Values estimated by a neural network for materials that may not exist (not simulated directly).

crystal & theory & valence-band offset (ZnSe minus La$_{2}$O$_{3}$) [eV] \\
\hline
F-43m ZnSe(110) on P-3m1 La2O3(0001) & ML-r2SCAN+rVV10 with HSE06 band edges & 1.5 \\